Estimates, from a fitted model

Table. ML-estimated volume per atom [Å³].
P2_1/c Cs2NaCoC6N6 19.8
Nd7Li8Te10 26
F-43m AlOTa 12.6
Be2F3O2 11.1
Pbam AgHgSCl 24
Pb2S3Re2H10WO 13.4
Ba4GeO6 17.8
BaHf2V6As3O21 14.1